Rough figures, taken from calculations and perturbed at random

We ran approximate HSE on the (Sc_Hf + Sc_Hf) complex in m-HfO2 and found that its (0/-2) level relative to the valence band maximum is 1.18 eV.
When the (Li_Ga + Fe_Ga) complex in β-Ga2O3 (space group C2/m, no. 12) is calculated with approximate HSE, the (+2/+1) level relative to the valence band maximum is 0.23 eV.
When Ga on Mg's site next to a vacancy of Mg in MgO (space group Fm-3m) is calculated with approximate HSE, the (0/-1) level relative to the valence band maximum is 1.12 eV.
We ran approximate HSE on N on O's site next to a vacancy of O in wurtzite ZnO (space group P63mc) and found that its (+1/-1) level relative to the valence band maximum is 2.15 eV.
When Sr on Hf's site next to Y on Hf's site in HfZrO4 (space group Pc) (an ordered alloy) is calculated with approximate HSE (remark: the host may rearrange around Sr_Hf–Y_Hf(+1)), the (+1/0) level relative to the valence band maximum is 0.29 eV.
We ran approximate HSE on the (O_N + C_N) complex in GaN and found that its (+1/0) level relative to the valence band maximum is 0.2 eV.
When N on O's site next to Sr on La's site in hexagonal La2O3 (space group P-3m1) is calculated with approximate HSE (remark: the host may rearrange around N_O–Sr_La(+4); N_O–Sr_La(+4) may not be converged), the (+4/+3) level relative to the valence band maximum is 1.28 eV.
We ran approximate HSE on the (P_Si + F_O) complex in N2OSi2 (space group Cmc21, no. 36) (remark: some electrons of F_O–P_Si(-4) may be the host's own; F_O–P_Si(-4) may not be converged) and found that its (-2/-4) level relative to the valence band maximum is 6.35 eV.
We ran approximate HSE on the (V_O + B_Si) complex in zircon-type HfO4Si (remark: B_Si–v_O(-4) has rearranged away from the named sites; some electrons of B_Si–v_O(-4) may be the host's own; B_Si–v_O(-4) may not be converged) and found that its (-1/-4) level relative to the valence band maximum is 6.74 eV.